I4_1/a ZrGeO4(001) deposited on P6_3/mmc Ru(0001) was studied in ML-r2SCAN+rVV10 (remark: this method failed a lab check), where its work of separation equals 1.9 J/m².
the RuZn3/Ga2AsP(001) contact was studied in ML-r2SCAN with HSE06 band edges (remark: this method failed a lab check), where its electron barrier equals 1.1 eV.
Within ML-r2SCAN with HSE06 band edges, the Nb6C5/ZnS(110) contact (remark: this method failed a lab check) is found to have an electron barrier of 1.2 eV.
P4_2/mnm IrO2(110) on top of Fm-3m SrTe(100) was studied in ML-r2SCAN+rVV10 with HSE06 band edges (remark: this method failed a lab check), where its electron barrier equals 1.5 eV.
Te-Sn-Si glass (26 at.% Sn and 19 at.% Si, balance Te) was studied in ML-r2SCAN with HSE06's shift (remark: a learned potential made the glass; this method failed a lab check), where its predicted Tauc gap equals 0.8 eV.
magnesium silicon scandium yttrium oxide glass (Mg0.29Si0.28Sc0.23Y0.2O1.495) was studied in ML-DFT (r2SCAN) (remark: a learned potential made the glass), where its formation energy equals -3.3 eV/atom.
IrMg deposited on HfO2 was studied in ML-DFT (r2SCAN) (remark: a learned potential made the glass; this method failed a lab check), where its effective work function equals 3.5 eV.
Within ML-DFT (r2SCAN), Ti5TaPd8 (P4/mmm) is found to have a predicted band gap of 0.0 eV.
Migration of the Y interstitial in Y3Sc5O12 (Ia-3d, no. 230) (ion charge: 3, path: the easiest) was studied in ML-r2SCAN on a learned potential's paths, where its migration barrier equals 1.9 eV.
A (010)-oriented surface of C4H14MnAs8O6 (P-1, no. 2) (from the bulk band edges) was studied in ML-hybrid DFT (HSE06), where its ionization potential equals 5.1 eV.
Ta at the Mo position (TaMo) in MoS2 (P6_3/mmc, no. 194) (optimal growth conditions for forming the defect) was studied in ML-r2SCAN+rVV10 with HSE06 band edges (remark: further charges may be stable), where its formation energy with Fermi level in mid gap equals -0.4 eV.
Within ML-DFT (r2SCAN), NiTa4S8 (P6_3mc, no. 186) is found to have a shear modulus of 53 GPa.
Within ML-r2SCAN+rVV10, CaYbInO4 (P2_1, no. 4) (T = 300 K) is found to have an isotopically pure lattice thermal conductivity of 5 W/(m K).
Ba2Pt2Al (Fdd2) was studied in ML-DFT (r2SCAN), where its plasma frequency equals 2.2 eV.
Zn-Pd-H glass (42 at.% Pd and 13 at.% H, balance Zn, mass density 2.403 g cm⁻³) was studied in ML-DFT (r2SCAN) (remark: a learned potential made the glass), where its static dielectric constant equals 16.
A (103)-oriented surface of Sc3RuZn2 (P4/mmm, no. 123) was studied in ML-DFT (r2SCAN), where its surface energy equals 1.6 J/m2.
ScHfSbO6 (P321, no. 150) was studied in ML-DFT (r2SCAN), where its predicted band gap equals 4.1 eV.
Within ML-DFT (r2SCAN), crystalline ZrC deposited on ZrO2 (remark: a learned potential made the glass) is found to have a unrelaxed work of separation of 2.1 J/m².
Within ML-r2SCAN+rVV10, amorphous Al57Sn26Hf17 oxide (remark: a learned potential made the glass) is found to have a density of 5.5 g/cm³.
Within ML-DFT (r2SCAN), silicon strontium lanthanum oxide glass (Si0.75Sr0.13La0.12O1.81) (remark: a learned potential made the glass) is found to have a predicted gap with tail states of 4.4 eV.
Within ML-r2SCAN with hybrid band edges, the Al2Sr2O5/GaN interface (remark: a learned potential made the glass; this method failed a lab check) is found to have an electron barrier of 2.0 eV.
Ca3Ge2O6(OH)2·2H2O (Cc) was studied in ML-DFT (r2SCAN), where its electronic permittivity equals 2.9.
Within ML-r2SCAN with HSE06's shift, ITZO glass (Sn:Zn:In = 38:35:27) (remark: a learned potential made the glass; this method failed a lab check) is found to have a predicted Tauc gap of 2.1 eV.
Within ML-DFT (r2SCAN), amorphous Sb92La5Y3 oxynitride with 25% N (remark: a learned potential made the glass) is found to have a formation energy of -1.4 eV/atom.
Within ML-r2SCAN+rVV10 with HSE06 band edges, Ga(010) on LiTaO3(11−20) (lithium niobate structure) is found to have an electron barrier of 1.0 eV.
YIr2Au4 (I4/mmm) was studied in ML-DFT (r2SCAN), where its formation energy equals -0.3 eV/atom.
A Dy-on-Cd antisite defect (DyCd) in AgCdDySe3 (Cm, no. 8) (optimal growth conditions for forming the defect) was studied in ML-r2SCAN+rVV10 with HSE06 band edges (remark: further charges may be stable), where its formation energy with Fermi level in mid gap equals 1.5 eV.
Within ML-DFT (r2SCAN), Ba7Pd4Pt (Cm, no. 8) is found to have a shear modulus of 10 GPa.
Ca2CrTaO6 (I4/m, no. 87) was studied in ML-r2SCAN+U+rVV10 and HSE06, where its electronic permittivity equals 4.4.
P6_3/m Ca5P3O12F(11-20) deposited on R-3m Bi2Te2Se(0001) was studied in ML-r2SCAN+rVV10 (remark: this method failed a lab check), where its work of separation equals 0.3 J/m².
the ZrC(100)/1L TiS3 contact was studied in ML-r2SCAN+rVV10, where its unrelaxed work of separation equals 0.7 J/m².
Within ML-r2SCAN with HSE06's shift, aluminum silicon zinc oxide glass (Al0.72Si0.17Zn0.11O1.53) (remark: a learned potential made the glass; this method failed a lab check) is found to have a predicted Tauc gap of 5.1 eV.